Values estimated by a neural network (not calculations)

Task: estimate the ML-r²SCAN result for Sr2TbNi4Ge6 (Amm2).
Answer: lowest Drude plasma frequency 2.6 eV

Task: estimate the ML-r²SCAN result for Y2Ag5Ga5 (Pmmm).
Answer: unscreened plasma energy (minimum over polarisation directions) 4.6 eV

Q: What does ML-r²SCAN give for LaMnFe2 (Pm)?
A: The DOS(EF) is 0.7 per eV per atom.

Task: estimate the ML-r²SCAN result for Cr3Cu13Si3S19 (P-6).
Answer: reflectivity (633 nm) 29 %

Q: What does ML-r2SCAN+rVV10 give for BaY2Se4 (Pnma)?
A: The Debye temperature TD is 262 K.

Task: estimate the ML-r2SCAN+rVV10 result for KNa2In3I6 (C2/m).
Answer: Young's modulus of elasticity 19 GPa

Q: What does ML-r²SCAN give for Ba8La4Pd7Pt (C2/m)?
A: The daylight transmission at 10 nm thickness is 46 %.

Task: estimate the ML-r²SCAN result for NiIn4 (I4/m).
Answer: Pugh ratio (K/G) 3.8